Machine-learning estimates, not calculations

When the Ba_Cd–V_Cd complex carrying total charge -2 in CdTe [F-43m] (zinc-blende) is calculated with ML-HSE06, the migration enthalpy is 1.62 eV.
When Ga substituting for Zn next to a Zn_i interstitial in wurtzite ZnO [P63mc] is calculated with ML-HSE06, the association energy for Ga_Zn(+1) + Zn_i(+2) + 2 e⁻ → Ga_Zn–Zn_i(+1) is -0.55 eV.
We ran surrogate HSE06 on Ru on Si's site next to a vacancy of Ge in zinc-blende SiGe (an ordered alloy) and found that its binding energy (positive if they attract) (Ru_Si(0) + v_Ge(-1) → Ru_Si–v_Ge(-1)) is 2.15 eV.
When Y on the Ga site next to an extra, interstitial Be atom in wurtzite GaN is calculated with ML-HSE06, the equilibrium binding energy at the conduction band's bottom is 0.37 eV.
We ran surrogate HSE06 on a nearest-neighbor pair of a Si_Hf substitution and an As_Zr substitution in Hf0.5Zr0.5O2 in hafnia's polar orthorhombic form, with Hf and Zr in alternate (001) planes and found that its binding energy (positive if they attract) (between neutral defects) is 0.5 eV.
We ran estimated HSE06 on the F_O-Y_Si complex in alpha-quartz SiO2 [P3221] and found that its binding energy of the complex formed via F_O(-1) + Y_Si(-1) → F_O–Y_Si(-2) is 0.12 eV.
When a nearest-neighbor pair of a Na_Al substitution and a N_O substitution in alpha-Al2O3 [R-3c] is calculated with ML-predicted HSE06, the binding energy (positive if they attract) (N_O(0) + Na_Al(-2) → N_O–Na_Al(-2)) is 0.15 eV.
We ran ML-HSE06 on a nearest-neighbor pair of a V_O vacancy and an As atom occupying a Hf site in ferroelectric orthorhombic HfO2 and found that its reaction energy gain for As_Hf(-3) + v_O(0) → As_Hf–v_O(-3) is 1.77 eV.
We ran ML-estimated HSE06 on an extra H atom between lattice sites adjacent to an interstitial Li atom in β-Ga2O3 and found that its E_B (neutral) is 0.03 eV.
We ran estimated HSE06 on the N_i-Na_i complex in 4H-SiC [P63mc] and found that its pair binding energy for a Fermi level at the valence band's top is -0.05 eV.
We ran ML-predicted r2SCAN on As on the O site paired with a O vacancy with charge -1 in tetragonal ZrO2 and found that its migration barrier is 3.1 eV.
We ran estimated HSE06 on a Fe atom at an interstitial site paired with a Fe interstitial in silicon (remark: shallow levels aren't counted) and found that its +1/0 level relative to the VBM is 0.73 eV.
We ran ML-estimated HSE06 on a complex of Ga on the Ce site and a vacancy on the O site in ceria (CeO2) (remark: shallow levels aren't counted) and found that its thermodynamic +1/-1 level above the valence band is 2.88 eV.
We ran ML-HSE06 on C on As's site next to interstitial Cr in zinc-blende GaAs (remark: shallow levels aren't counted) and found that its thermodynamic charge transition level (0/-1) from the valence band is 1.34 eV.
When the Al_Ca-Hf_Ca pair in fluorite CaF2 is calculated with ML-predicted HSE06, the reaction energy gain for Al_Ca(-1) + Hf_Ca(0) → Al_Ca–Hf_Ca(-1) is 0.68 eV.
When Cu on La's site next to interstitial Li in hexagonal La2O3 [P-3m1] is calculated with ML-estimated HSE06, the stabilization energy of the pair in Cu_La(-1) + Li_i(+1) → Cu_La–Li_i(0) is 0.93 eV.
We ran surrogate r2SCAN on vacancy-mediated B_Ta (V_Ta partner) in WC-type TaN and found that its activation energy for migration is 3.31 eV.
We ran ML-estimated HSE06 on the P_Ti-C_i complex in rutile (TiO2) and found that its binding energy (positive if they attract) (P_Ti(+1) + C_i(-1) → P_Ti–C_i(0)) is 1.08 eV.
We ran ML-r2SCAN on Br on interstitial sites in charge state -1 in SnO2 (rutile) and found that its migration enthalpy is 0.32 eV.
When a nearest-neighbor pair of Sr substituting for Hf and a Cd_Hf substitution in HfSiO4 [I41/amd] is calculated with ML-predicted HSE06 (remark: shallow levels aren't counted), the ε(+1/0) referenced to the valence band edge is 0.24 eV.
When the Li-on-Al substitution directly beside Ca at a site normally held by La in rhombohedral perovskite LaAlO3 is calculated with ML-estimated HSE06 (remark: shallow levels aren't counted), the transition level above valence band (+2/+1) is 0.11 eV.
We ran surrogate HSE06 on a vacancy left by a missing O atom next to a single C atom replacing O in bixbyite Sc2O3 (remark: shallow levels aren't counted) and found that its +1/0 level, VBM-referenced is 3.03 eV.
When the nearest-neighbour pair of Si at a site normally held by Ge and the Ge interstitial in germanium is calculated with ML-predicted HSE06 (remark: shallow levels aren't counted), the CBM-referenced depth of ε(+2/0) is 0.39 eV.
When the Zn-on-Si substitution immediately neighbouring interstitial O in beta-Si3N4 is calculated with surrogate HSE06, the defect-pair binding energy for Zn_Si(0) + O_i(+1) → Zn_Si–O_i(+1) is 0.99 eV.